Surrogate-model predictions

* InGaZnO4 in P2/m, Re on Zn's site next to Sc on In's site, an ordered alloy: ML-HSE06 neutral binding energy 0.1 eV
* monoclinic ZrO2, Cu on Zr's site next to Fe on Zr's site: ML-estimated HSE06 pair binding energy at total charge +3 0.04 eV
* HfZrO4 in Pc, S on the O sublattice and a single Y atom replacing Zr side by side, an ordered alloy: surrogate HSE06 binding energy (positive if they attract) (S_O(0) + Y_Zr(-1) → S_O–Y_Zr(-1)) 0.07 eV
* zinc-blende SiGe in F-43m, first-neighbour pair formed by a single Au atom replacing Si and one Y atom in place of a host Ge atom, an ordered alloy: ML-HSE06 (remark: shallow levels aren't counted) transition level above valence band (-1/-2) 0.79 eV
* CaF2 in Fm-3m, Y on Ca's site next to interstitial Be: ML-predicted HSE06 (remark: shallow levels aren't counted) ε(+3/+1) referenced to the valence band edge 5.91 eV
* bixbyite indium oxide, Ga at the In position paired with vanadium at an interstitial site: ML-HSE (remark: shallow levels aren't counted) (+3/+2) thermodynamic transition level above the valence band edge 2.05 eV
* rutile SnO2, In at a Sn site next to Si on the Sn site: ML-predicted HSE06 binding energy (positive if they attract) (In_Sn(0) + Si_Sn(0) → In_Sn–Si_Sn(0)) 0.72 eV
* wurtzite ZnO, complex of C in place of one Zn atom and Ga at a Zn site: ML-HSE06 binding energy of the +1 complex 0.28 eV